ML-r2SCAN+rVV10 gives antimony monophosphide (SbP) (space group P-3m1) a plasma frequency along the direction where it is lowest of 1.8 eV. ML-r²SCAN predicts that BaNiPd2In4 (space group R-3m) has a plasma frequency along the direction where it is lowest of 2.6 eV. ML-r²SCAN gives Y3Mg3IrRhCu (space group P-6) a plasma frequency along the direction where it is lowest of 2.6 eV. ML-r²SCAN gives Ti2O2N (space group Immm) a plasma frequency along the direction where it is lowest of 2.1 eV. ML-r²SCAN predicts that Pt12FeSn3 (space group P4/mmm) has a plasma frequency along the direction where it is lowest of 1.7 eV. ML-r²SCAN gives Mg5HfRh6 (space group P-1) a plasma frequency along the direction where it is lowest of 4.7 eV. ML-r²SCAN predicts that YBe2P2Pd8Au (space group C2/m) has a plasma frequency along the direction where it is lowest of 3.2 eV. ML-r2SCAN+rVV10 gives Y6Cu2S (space group C2/m) a plasma frequency along the direction where it is lowest of 1.4 eV.